Estimates from a network trained on simulations for real and hypothetical materials:

When rhombohedral lutetium iodide (space group R-3c) is calculated with ML-DD-RSH-CAM, the estimated band gap is 4.3 eV.
We ran an ML model of a dielectric-dependent hybrid + spin-orbit coupling on the β-Ga0.75Al1.25O3–β-Al1.5In0.25Ga0.25O3 heterointerface grown on β-In0.25Ga1.75O3(010) (remark: this method failed a lab check) and found that its hole barrier from the first layer into the second is 0.1 eV.
We ran an ML model of a learned potential on amorphous Ge22As15Al8Se55 and found that its density is 4.2 g/cm³.
When SrBiSiFeO6 (space group P21/c) is calculated with ML-HSE06, the estimated band gap is 3.9 eV.